{"formula": "Tl2CrSn4Se9", "sg": "P1, No. 1", "xc": "ML-HSE06", "estimated E_gap [eV]": 0.82}
{"formula": "yttrium polyphosphate (YP3O9)", "sg": "C222_1, No. 20", "xc": "ML-evGW0", "estimated E_gap [eV]": 9.76}
{"formula": "C17H15N7O", "sg": "P-1, No. 2", "xc": "ML-G0W0 with spin-orbit coupling", "estimated E_gap [eV]": 4.81}
{"formula": "KFeTe2", "sg": "Pna2_1, No. 33", "xc": "ML-HSE06", "estimated E_gap [eV]": 1.55}
{"formula": "Ni2Si3", "sg": "P6_3/mmc, No. 194", "xc": "ML-HSE06", "estimated E_gap [eV]": 0.00}
{"formula": "Rb3MgScHfO6", "sg": "P-6c2", "xc": "ML-HSE06", "estimated E_gap [eV]": 5.21}
{"formula": "Mg2Ge7Se10S5", "sg": "Pn-3, No. 201", "xc": "ML-HSE06", "estimated E_gap [eV]": 1.11}
{"formula": "ordered Cd0.2Zn0.8S", "sg": "I-4, No. 82", "xc": "ML-HSE06", "estimated E_gap [eV]": 3.05}
{"formula": "GeTi4O5", "sg": "P-6m2", "xc": "ML-HSE06", "estimated E_gap [eV]": 0.00}
{"formula": "Ca3PSb2", "sg": "C2/m, No. 12", "xc": "ML-HSE06", "estimated E_gap [eV]": 0.00}
{"formula": "Mg6TeSe5", "sg": "P3m1", "xc": "ML-HSE06", "estimated E_gap [eV]": 2.49}
{"formula": "MnSnS", "sg": "Pca2_1, No. 29", "xc": "ML-QSGW", "estimated E_gap [eV]": 0.87}